Properties predicted by machine learning for materials that may not exist

Crystal	Functional	Remark	Work of separation [J/m²]
rhombohedral Bi2Te3(0001)/α2-Ti3Al(0001) interface	ML-r²SCAN+rVV10	this method failed a lab check	1.87
P63/mmc WS2(0001) on I4/mmm Y2BiO2(001), fit 2	ML-r²SCAN+rVV10	this method failed a lab check	1.38
Cmc21 K2Se3(010) on R-3m BaSiF6(10-10)	ML-r²SCAN+rVV10	this method failed a lab check	0.40
Pm-3m YMg(100) on P63/mmc MoTe2(0001)	ML-r²SCAN+rVV10	this method failed a lab check	1.27
fcc Pt(111)/cubic CaSe(100) interface	ML-r²SCAN+rVV10	this method failed a lab check	1.48
hexagonal Zr(10-10)/fcc Au(100) interface, fit 2	ML-r²SCAN+rVV10	this method failed a lab check	4.17
hexagonal GaN(10-10)/cubic MgRh2O4(110) interface	ML-r²SCAN+rVV10	this method failed a lab check	2.50
C2/c BiO2(100) on F-43m GaAs(111)B, fit 2	ML-r²SCAN+rVV10	this method failed a lab check	1.33
Fm-3m MgS(100) on P3221 SiO2(10-11), fit 2	ML-r²SCAN+rVV10	this method failed a lab check	1.67
anti-Ruddlesden-Popper Ca4P2O(101)/orthorhombic Ag2GeO3(001) interface	ML-r²SCAN+rVV10	this method failed a lab check	2.46
orthorhombic CaSO4(100)/monoclinic V2Se9(110) interface	ML-r²SCAN+rVV10	this method failed a lab check	0.25
cubic TaIr3(110)/Nb3P5(001) [Cmcm] interface	ML-r²SCAN+rVV10	this method failed a lab check	4.51
CsCl-type NdZn(111)/orthorhombic Li2PdO2(001) interface	ML-r²SCAN+rVV10	this method failed a lab check	2.30
Fd-3m NdMg2(110) on R-3m ZnCN2(01-12)	ML-r²SCAN+rVV10	this method failed a lab check	1.60
tetragonal Ti5Te4(100)/zircon-type CaCrO4(101) interface	ML-r²SCAN+rVV10	this method failed a lab check	0.83
trigonal TiSe2(0001)/wurtz-stannite Cu2CdSiSe4(010) interface	ML-r²SCAN+rVV10	this method failed a lab check	0.30
cubic TiIr3(110)/fcc Cu(111) interface, fit 3	ML-r²SCAN+rVV10	this method failed a lab check	3.88
trigonal PtSe2(0001)/orthorhombic BaBr2(001) interface	ML-r²SCAN+rVV10	this method failed a lab check	0.26
tetragonal Cu2HgSiTe4(110)/hexagonal LiO(11-20) interface, fit 2	ML-r²SCAN+rVV10	this method failed a lab check	0.81
cubic Li2S(111)/orthorhombic GeSe(100) interface	ML-r²SCAN+rVV10	this method failed a lab check	0.36
fcc Au(111)/tetragonal LuPO4(100) interface	ML-r²SCAN+rVV10	this method failed a lab check	0.61
rhombohedral Bi2Se3(0001)/cubic Ge(100) interface	ML-r²SCAN+rVV10	this method failed a lab check	0.69
cubic NaBr(100)/tetragonal BaAu2O4(110) interface	ML-r²SCAN+rVV10	this method failed a lab check	0.69
tetragonal MoSi2(110)/tetragonal Sr2TiO4(001) interface	ML-r²SCAN+rVV10	this method failed a lab check	0.96